Values estimated by a neural network for materials that may not exist (not calculations)

- Ni52Fe26Ir22 glass (at.%): ML-r2SCAN (remark: a learned potential made the glass; the modulus is about 15% above a fully relaxed glass's) elastic modulus 145 GPa
- amorphous ZrO2–La2O3–TiO2 (63.2 mol% ZrO2, 14.9 mol% La2O3, 21.8 mol% TiO2): ML-r2SCAN+rVV10 (remark: a learned potential made the glass) elastic modulus 116 GPa
- amorphous Ge40Se30Te30: ML-r2SCAN+rVV10 (remark: a learned potential made the glass) elastic modulus 22.8 GPa
- W46Pt21Ni5Si28 glass (at.%): ML-r2SCAN (remark: a learned potential made the glass; the modulus is about 15% above a fully relaxed glass's) elastic modulus 188 GPa
- amorphous Ge12Sb49Se39 (at.%): ML-r2SCAN+rVV10 (remark: a learned potential made the glass) elastic modulus 25.5 GPa
- amorphous Si52Te33Sb15: ML-r2SCAN+rVV10 (remark: a learned potential made the glass) elastic modulus 38.5 GPa
- amorphous Ni57Si31H12 (at.%, ρ = 2.341 g/cm³): ML-r2SCAN+rVV10 (remark: a learned potential made the glass) elastic modulus 156 GPa
- Fe64Al18B18 glass (at.%): ML-r2SCAN (remark: a learned potential made the glass; the modulus is about 15% above a fully relaxed glass's) elastic modulus 161 GPa
- amorphous Mo67S27Ni6 oxide: ML-r2SCAN+rVV10 (remark: a learned potential made the glass) elastic modulus 41.5 GPa
- Fe72Ti12Al5B11 glass (at.%): ML-r2SCAN (remark: a learned potential made the glass; the modulus is about 15% above a fully relaxed glass's) elastic modulus 143 GPa
- amorphous Co63Sr16B8Fe13: ML-r2SCAN (remark: a learned potential made the glass; the modulus is about 15% above a fully relaxed glass's) elastic modulus 75 GPa
- amorphous WO3–ZrO2 (76 mol% WO3, 24 mol% ZrO2): ML-r2SCAN+rVV10 (remark: a learned potential made the glass) elastic modulus 44.4 GPa
- Fe50Cu24Zn4Si22 glass (at.%): ML-r2SCAN (remark: a learned potential made the glass; the modulus is about 15% above a fully relaxed glass's) elastic modulus 135 GPa
- amorphous HfO2–In2O3 (90.7 mol% HfO2, 9.3 mol% In2O3): ML-r2SCAN+rVV10 (remark: a learned potential made the glass) elastic modulus 143 GPa
- amorphous B19C13H43N25 (ρ = 2.002 g/cm³): ML-r2SCAN+rVV10 (remark: a learned potential made the glass) elastic modulus 136 GPa
- amorphous Al0.36Zr0.31Hf0.22La0.11O1.42N0.23: ML-r2SCAN+rVV10 (remark: a learned potential made the glass) elastic modulus 136 GPa
- amorphous GeO2–WO3 (94 mol% GeO2, 6 mol% WO3): ML-r2SCAN+rVV10 (remark: a learned potential made the glass) elastic modulus 42.3 GPa
- amorphous Na2O–SiO2–B2O3–Al2O3 (24.8 mol% Na2O, 49.6 mol% SiO2, 20.3 mol% B2O3, 5.3 mol% Al2O3): ML-r2SCAN+rVV10 (remark: a learned potential made the glass) elastic modulus 44.0 GPa
- amorphous Hf90Ga10 oxide: ML-r2SCAN+rVV10 (remark: a learned potential made the glass) elastic modulus 148 GPa
- Co73Fe7Si20 glass (at.%): ML-r2SCAN (remark: a learned potential made the glass; the modulus is about 15% above a fully relaxed glass's) elastic modulus 170 GPa
- amorphous Ti23Ge16Si43Se18 (at.%): ML-r2SCAN+rVV10 (remark: a learned potential made the glass) elastic modulus 87 GPa
- amorphous SiO2–Al2O3–Ta2O5 (94.7 mol% SiO2, 3.2 mol% Al2O3, 2.1 mol% Ta2O5): ML-r2SCAN+rVV10 (remark: a learned potential made the glass) elastic modulus 68 GPa
- amorphous Al2O3–La2O3 (58 mol% Al2O3, 42 mol% La2O3): ML-r2SCAN+rVV10 (remark: a learned potential made the glass) elastic modulus 98 GPa
- amorphous Al67Si6As6S21 (at.%): ML-r2SCAN+rVV10 (remark: a learned potential made the glass) elastic modulus 74 GPa
- amorphous SiO2–ZnO–WO3 (56 mol% SiO2, 32 mol% ZnO, 12 mol% WO3): ML-r2SCAN+rVV10 (remark: a learned potential made the glass) elastic modulus 57 GPa
- amorphous Ta73Al14Lu13 oxide: ML-r2SCAN+rVV10 (remark: a learned potential made the glass) elastic modulus 95 GPa
- amorphous Ta2O5–P2O5 (96 mol% Ta2O5, 4 mol% P2O5): ML-r2SCAN+rVV10 (remark: a learned potential made the glass) elastic modulus 89 GPa
- Mo63Co5Y3B29 glass (at.%): ML-r2SCAN (remark: a learned potential made the glass; the modulus is about 15% above a fully relaxed glass's) elastic modulus 217 GPa
- amorphous In2O3–SnO2–SiO2 (37.9 mol% In2O3, 41.4 mol% SnO2, 20.7 mol% SiO2): ML-r2SCAN+rVV10 (remark: a learned potential made the glass) elastic modulus 106 GPa
- amorphous In80B10Ta10 oxide: ML-r2SCAN+rVV10 (remark: a learned potential made the glass) elastic modulus 103 GPa
- amorphous H41Si59 (ρ = 1.923 g/cm³): ML-r2SCAN+rVV10 (remark: a learned potential made the glass) elastic modulus 60 GPa
- amorphous SnO2–Nb2O5 (75.8 mol% SnO2, 24.2 mol% Nb2O5): ML-r2SCAN+rVV10 (remark: a learned potential made the glass) elastic modulus 104 GPa